Neural-network predictions for real and hypothetical materials:

We ran ML-r2SCAN with HSE06 band edges on the Zn_Ti defect in O3TiZn [R3c, no. 161] (in the growth environment that most promotes this defect) (remark: further charges may be stable) and found that its defect formation energy ΔH_D,q (q = +1, E_F = E_V) is 2.89 eV.

When the N_O defect in BaO3Zr [R-3c, no. 167] (in the growth environment that most promotes this defect) is calculated with ML-r2SCAN with HSE06 band edges (remark: further charges may be stable), the defect formation energy ΔH_D,q (q = +1, E_F = E_V) is 0.43 eV.

When the C_P defect in ordered In0.5Al0.5P [I-42d, no. 122] (in the growth environment that most promotes this defect) is calculated with ML-r2SCAN with HSE06 band edges (remark: further charges may be stable), the defect formation energy ΔH_D,q (q = +1, E_F = E_V) is 3.25 eV.

We ran ML-r2SCAN+rVV10 with HSE06 band edges on the F_S defect in CdCu2SSnTe3 [Cm, no. 8] (in the growth environment that most promotes this defect) (remark: further charges may be stable) and found that its defect formation energy ΔH_D,q (q = +1, E_F = E_V) is 1.12 eV.

When the C_O defect in O21S6Sb2 [P-1, no. 2] (in the growth environment that most promotes this defect) is calculated with ML-r2SCAN+rVV10 with HSE06 band edges (remark: further charges may be stable), the defect formation energy ΔH_D,q (q = +1, E_F = E_V) is 2.41 eV.

We ran ML-r2SCAN with HSE06 band edges on the Mn_Ca defect in Bi2CaHfO6 [R3, no. 146] (in the growth environment that most promotes this defect) (remark: further charges may be stable) and found that its defect formation energy ΔH_D,q (q = +1, E_F = E_V) is -1.77 eV.

When the H_i defect in Al2GaN3 [Cc, no. 9] (in the growth environment that most promotes this defect) is calculated with ML-r2SCAN with HSE06 band edges (remark: further charges may be stable), the defect formation energy ΔH_D,q (q = +1, E_F = E_V) is -0.23 eV.

We ran ML-r2SCAN with HSE06 band edges on F on O's site in Sr2P6O17 [P21] (in the growth that favours it most) (remark: further charges may be stable) and found that its defect formation energy ΔH_D,q (q = +1, E_F = E_V) is -2.68 eV.

We ran ML-r2SCAN with HSE06 band edges on In vacancy in In3AlO6 [R-3] (in the growth that favours it most) (remark: further charges may be stable) and found that its defect formation energy ΔH_D,q (q = +1, E_F = E_V) is 4.41 eV.

We ran ML-r2SCAN+rVV10 with HSE06 band edges on the F_Se defect in AlSe3 [P21/m, no. 11] (in the growth environment that most promotes this defect) (remark: further charges may be stable) and found that its defect formation energy ΔH_D,q (q = +1, E_F = E_V) is 1.34 eV.

When the Vac_Sc defect in OPScSe3 [P-1, no. 2] (in the growth environment that most promotes this defect) is calculated with ML-r2SCAN+rVV10 with HSE06 band edges (remark: further charges may be stable), the defect formation energy ΔH_D,q (q = +1, E_F = E_V) is 1.74 eV.

We ran ML-r2SCAN with HSE06 band edges on the H_i defect in AlO6Rh3 [Cmc21, no. 36] (in the growth environment that most promotes this defect) (remark: further charges may be stable) and found that its defect formation energy ΔH_D,q (q = +1, E_F = E_V) is -0.11 eV.